Machine-learning estimates, not calculations

The Ca_Zr-V_Zr complex in m-ZrO2 was studied in estimated HSE06, where its binding energy for E_F pinned at the conduction band's bottom equals -1.05 eV.

Within estimated HSE06, Be at an interstitial site directly beside an interstitial N atom in monoclinic HfO2 (remark: shallow levels aren't counted) is found to have a (+5/+4) level measured from the valence band maximum of 0.73 eV.

Within estimated HSE06, Ga occupying one Al site next to the Fe-on-Al substitution in α-Al2O3 (space group R-3c) is found to have a defect-pair binding energy for Fe_Al(-1) + Ga_Al(0) → Fe_Al–Ga_Al(-1) of 0.02 eV.

Within ML-estimated HSE06, the B_C-Nb_Si pair in 4H-SiC (space group P63mc) is found to have a binding energy (positive if they attract) (between neutral defects) of 2.25 eV.

Interstitial Na adjacent to N at an interstitial site in silicon was studied in estimated HSE06, where its binding energy at E_F = the valence band's top equals 0.16 eV.